Estimated by a model fitted to DFT

At the surrogate r2SCAN+rVV10 level, the cubic beryllium sulfide (110)/cubic cadmium sulfide (110) interface shows a work per unit area to separate the interface into two free surfaces of 0.33 J/m2.
At the surrogate r2SCAN+rVV10 level, the fcc nickel(111)/rhombohedral aluminum fluoride (0001) interface (remark: this method failed a lab check: work of separation) shows a work per unit area to separate the interface into two free surfaces of 0.43 J/m2.
According to surrogate r2SCAN+rVV10, the rhombohedral indium fluoride (011̄2)/monoclinic AlGa₃N₄(010) [wurtzite (11-20)] interface has a work per unit area to separate the interface into two free surfaces of 2.21 J/m2.
At the surrogate r2SCAN+rVV10 level, P-3m1 ZrTe2(0001) on I-4 InPS4(100) (remark: this method failed a lab check: work of separation) shows a work per unit area to separate the interface into two free surfaces of 0.17 J/m2.
According to surrogate r2SCAN+rVV10, the hexagonal technetium(0001)/cubic carbon(100) interface (remark: this method failed a lab check: work of separation) has a work per unit area to separate the interface into two free surfaces of 5.37 J/m2.
At the surrogate r2SCAN+rVV10 level, the cubic tetrairon nitride (110)/orthorhombic gadolinium aluminate (001) interface (remark: this method failed a lab check: work of separation) shows a work per unit area to separate the interface into two free surfaces of 2.66 J/m2.
At the surrogate r2SCAN+rVV10 level, the monoclinic gallium oxide (100)/perovskite NdRhO₃(011) interface shows a work per unit area to separate the interface into two free surfaces of 1.36 J/m2.
According to surrogate r2SCAN+rVV10, the cubic calcium oxide (100)/rhombohedral SrZrN₂(101̄4) interface has a work per unit area to separate the interface into two free surfaces of 1.79 J/m2.